# Output of a DFT surrogate for real and hypothetical materials (not first-principles results)

Within ML-r2SCAN+rVV10, BiI3 (R-3) (remark: without LO-TO splitting) is found to have a highest Γ-point phonon frequency of 143 cm^-1.
Within ML-r2SCAN, hexagonal titanium diboride (TiB2) (No. 191) (remark: without LO-TO splitting) is found to have a highest Γ-point phonon frequency of 871 cm^-1.
Within ML-r2SCAN, orthorhombic Pt35GeS36 (No. 25) (remark: without LO-TO splitting) is found to have a highest Γ-point phonon frequency of 469 cm^-1.
Within ML-r2SCAN+rVV10, orthorhombic germanium monosulfide (GeS) (No. 36) (remark: without LO-TO splitting) is found to have a highest Γ-point phonon frequency of 337 cm^-1.
Within ML-r2SCAN+U, monoclinic Fe2CaSi4O12 (No. 5) (remark: without LO-TO splitting) is found to have a highest Γ-point phonon frequency of 1093 cm^-1.
Within ML-r2SCAN+U, Li4Cd3Sn(PO4)4 (Pm) (remark: without LO-TO splitting) is found to have a highest Γ-point phonon frequency of 1136 cm^-1.
Within ML-r2SCAN+rVV10, orthorhombic PbKH (No. 29) (remark: without LO-TO splitting) is found to have a highest Γ-point phonon frequency of 1524 cm^-1.
Al6Zn3Sn3Sb8P4 (C2/m) was studied in ML-r2SCAN (remark: without LO-TO splitting), where its highest Γ-point phonon frequency equals 420 cm^-1.